Estimated by a model fitted to DFT

[surrogate r2SCAN+rVV10] TaO2 (100) covered by LaRh (010): work of separation = 1.37 J/m²
[surrogate r2SCAN+rVV10] Mg (0001)/LiTaO3 (11−20) stack (remark: this method failed a lab check: a work of adhesion's change between two substrates): work of separation = 1.14 J/m²
[surrogate r2SCAN+rVV10] InSb (100) covered by SrNb4O6 (001) (remark: this method failed a lab check: work of separation): work of separation = 0.95 J/m²
[surrogate r2SCAN+rVV10] I4/mcm Pt3Ge(101) on Pnna BiNbO4(010) (remark: this method failed a lab check: work of separation): work of separation = 0.81 J/m²